ML-r2SCAN+rVV10 predicts that C₉H₃Cl₃N₄O₅ (P2₁, monoclinic) has an electron effective mass of 9 m0. ML-r2SCAN+U predicts that MnFe23O31 (Pnna) has an electron effective mass of 8 m0.